# Surrogate-model predictions for possibly hypothetical materials (not first-principles results)

Cmcm TlI(010)/R-3m Ba3Nb2O8(0001) stack by ML-r2SCAN+rVV10 with HSE06 band edges -> band offset VBM(TlI) − VBM(Ba3Nb2O8) 1.78 eV
I-42m Cu2CdSnS4(001)/F-43m CdTe(110) stack by ML-r2SCAN+rVV10 with HSE06 band edges -> band offset VBM(Cu2CdSnS4) − VBM(CdTe) 0.26 eV
Fm-3m ZrO2(111)/P-3m1 Ge2Sb2Te5(0001) stack by ML-r2SCAN+rVV10 with HSE06 band edges -> band offset VBM(ZrO2) − VBM(Ge2Sb2Te5) -3.15 eV
P4_2/mnm MgH2(100)/P6_3mc InN(10-10) stack by ML-r2SCAN+rVV10 with HSE06 band edges -> band offset VBM(MgH2) − VBM(InN) -1.25 eV
P6_3/mmc CuAlO2(11-20)/R-3c NaNO3(10-14) stack, lattice match 2 by ML-r2SCAN+rVV10 with HSE06 band edges -> band offset VBM(CuAlO2) − VBM(NaNO3) 3.16 eV
Pm-3m ScF3(110)/F-43m GaP(100) stack by ML-r2SCAN+rVV10 with HSE06 band edges -> band offset VBM(ScF3) − VBM(GaP) -5.83 eV
Fm-3m LiBr(110)/P6_3/mmc WSe2(0001) stack by ML-r2SCAN+rVV10 with HSE06 band edges -> band offset VBM(LiBr) − VBM(WSe2) -2.08 eV
Cmcm Sr2Ta2O7(010)/Fd-3m Si(110) stack, lattice match 4 by ML-r2SCAN+rVV10 with HSE06 band edges -> band offset VBM(Sr2Ta2O7) − VBM(Si) -3.65 eV